compound & functional & remark & barrier height Φ$_{Bn}$ [eV] \\
\hline
monolayer BiOCl in contact with Sc(0001) & ML-r²SCAN+rVV10 with HSE06 band edges & this method failed a lab check & 0.40 \\
monolayer GaS in contact with AuAl$_2$(111) & ML-r²SCAN+rVV10 with HSE06 band edges & this method failed a lab check & 0.58 \\
monolayer GaTe in contact with CoSi$_2$(111) & ML-r²SCAN+rVV10 with HSE06 band edges & this method failed a lab check & 1.27 \\
monolayer HfS$_2$ in contact with Re(0001) & ML-r²SCAN+rVV10 with HSE06 band edges & this method failed a lab check & 0.32 \\
monolayer ZrNCl in contact with CoSi$_2$(111) & ML-r²SCAN+rVV10 with HSE06 band edges & this method failed a lab check & 0.43 \\
monolayer SnS$_2$ in contact with Pd(110) & ML-r²SCAN+rVV10 with HSE06 band edges & this method failed a lab check & 0.39 \\
monolayer ZrS$_2$ in contact with Y(0001) & ML-r²SCAN+rVV10 with HSE06 band edges & this method failed a lab check & 0.44 \\
monolayer WS$_2$ in contact with VN(100) & ML-r²SCAN+rVV10 with HSE06 band edges & this method failed a lab check & 0.30 \\
monolayer ZrSe$_2$ in contact with TaSe$_2$ & ML-r²SCAN+rVV10 with HSE06 band edges & this method failed a lab check & 0.64 \\
monolayer HfSe2 on Sc(10-10) & ML-r²SCAN+rVV10 with HSE06 band edges & this method failed a lab check & 0.27 \\
monolayer SnO on TaC(100) & ML-r²SCAN+rVV10 with HSE06 band edges & this method failed a lab check & 1.30 \\
monolayer GaSe in contact with Zr(0001) & ML-r²SCAN+rVV10 with HSE06 band edges & this method failed a lab check & 1.60 \\